amorphous Al58Si26Sc16 oxynitride with 15% N
functional: an ML model of a learned potential
ρ: 2.96 g/cm3

amorphous Si55Mg41Al4 oxide
functional: an ML model of a learned potential
ρ: 2.54 g/cm3